# Properties predicted by machine learning for real and hypothetical materials (not simulated directly)

At the ML-DFT-r2SCAN level, SnAu$_{4}$Sc (P4mm) shows a states at Fermi level with spin-orbit coupling of 0.30 per eV per atom.
At the ML-DFT-r2SCAN level, Mo$_{3}$FeTi$_{4}$ (Pm) shows a states at Fermi level with spin-orbit coupling of 1.0 per eV per atom.